Surrogate-model predictions

alpha-Al2O3 (R-3c), Be on Al's site next to F on O's site by surrogate HSE06 hybrid DFT (remark: shallow levels aren't counted) -> transition level above valence band (+2/+1) 0.39 eV
3C-silicon carbide, P_Si–Se_C complex by estimated HSE06 hybrid DFT -> binding energy (positive if they attract) (P_Si(+1) + Se_C(+2) + e⁻ → P_Si–Se_C(+2)) -0.75 eV
zinc-blende gallium arsenide (F-43m), Cl_i–Fe_i complex by surrogate HSE06 hybrid DFT (remark: shallow levels aren't counted) -> transition level below conduction band (0/-1) 0.28 eV
β-silicon nitride (P6_3/m), Zr_i migration, q = +4 by estimated HSE06 hybrid DFT -> migration barrier 0.81 eV